formula & space group & system & theory & remark & result \\
\hline
a-B$_{0.8}$Ta$_{0.2}$O$_{1.7}$/4H-SiC gate stack & - & - & ML-r²SCAN with hybrid band edges & a learned potential made the glass; this method failed a lab check & electron barrier 1.57 eV \\
non-crystalline Si$_{0.52}$Mg$_{0.39}$Ta$_{0.09}$O$_x$ & - & - & ML-DFT-r2SCAN & a learned potential made the glass & formation energy -2.93 eV/atom \\
Ba3Al2P4 & Pnma & - & ML-r²SCAN+rVV10 & - & hole mass 1.28 m_e \\
Pt$_2$Si(112) on a ScNiBi(100) substrate & - & - & ML-r²SCAN+rVV10 with HSE06 band edges & this method failed a lab check & electron barrier 0.24 eV \\
a-Co–Ta–Ga–B (64 at.% Co, 20 at.% Ta, 3 at.% Ga and 13 at.% B) & - & - & ML-DFT-r2SCAN & a learned potential made the glass & formation energy -0.02 eV/atom \\
orthorhombic YZrPd$_{10}$ & Pmmm & - & ML-DFT-r2SCAN & - & plasma frequency 4.15 eV \\
monoclinic V$_6$P$_2$N & C2/m & - & ML-DFT-r2SCAN & - & shear modulus 125 GPa \\
orthorhombic Mg$_3$V$_2$Ge$_4$O$_{14}$ & Fddd & - & ML-r²SCAN+U & - & mean electron mass 16.8 m_e \\
orthorhombic Np(AsH$_4$)$_4$ & Cmcm & - & ML-DFT-HSE06 & - & predicted band gap 2.29 eV \\
monoclinic GaIn$_2$Sb$_3$ & Cc & - & ML-r²SCAN+rVV10 & - & bulk modulus 48.7 GPa \\
triclinic Er$_2$NiC$_4$ & P-1 & - & ML-DFT-r2SCAN & - & bulk modulus 141 GPa \\
monoclinic Na$_6$Mn$_2$Al$_6$Se$_3$S$_{11}$ & C2 & - & ML-DFT-HSE06 & - & predicted band gap 3.93 eV \\
(310)-oriented tetragonal MgIn$_5$Sn$_4$ surface & P4/mmm & - & ML-DFT-r2SCAN & - & work function 3.99 eV \\
tetragonal BeCdGe$_2$As$_4$ & I-4 & H$_\text{i}$ center & an ML model of the study of a defect (r²SCAN, against HSE06's band edges) & further charges may be stable & defect's formation energy in mid-gap, under the growth that favours it 1.79 eV \\
triclinic Ti$_2$Te$_3$Ir$_4$ & P-1 & - & ML-DFT-r2SCAN & - & shear modulus 43.5 GPa \\
trigonal RaLi$_2$MnPd$_2$O$_8$ & P-3 & - & ML-r²SCAN+U & - & bulk modulus 91 GPa \\
CuIrS2 & C2/m & Cu migration by the vacancy mechanism, charge: 1, path: the easiest & ML-r²SCAN on a learned potential's paths & - & migration barrier 0.88 eV \\
GaAs$_{0.625}$Sb$_{0.375}$/AlAs heterojunction, strained to GaAs (001) & - & - & ML-HSE06 with spin–orbit coupling & this method failed a lab check & hole barrier from the first layer into the second 1.16 eV \\
hydrogen in gold at 450 K & - & - & ML-DFT-r2SCAN & - & free energy of segregation to grain boundaries -0.15 eV \\
monoclinic CsNaLiSb & P2$_1$/m & P$_\text{Sb}$ center, in the growth that favours it most & ML-r²SCAN+rVV10 with HSE06 band edges & further charges may be stable & formation energy with Fermi level in mid gap 0.15 eV \\
rhombohedral Ba$_3$Ca$_3$Ir$_6$Pt$_8$ & R3 & - & ML-DFT-r2SCAN & - & bulk modulus 138 GPa \\
non-crystalline sodium-selenium (40 at.% Na and 60 at.% Se) & - & - & ML-r²SCAN with HSE06's shift & a learned potential made the glass; this method failed a lab check & predicted Tauc gap 1.79 eV \\
(10-10)-oriented hexagonal Gd$_3$U$_2$In$_5$Pd$_5$ surface & P-62m & - & ML-RPBE & - & adsorption energy of H by RPBE -0.47 eV \\
monoclinic Cu$_2$Au$_6$Si & C2/m & - & ML-DFT-r2SCAN & - & energy of formation 0.02 eV/atom \\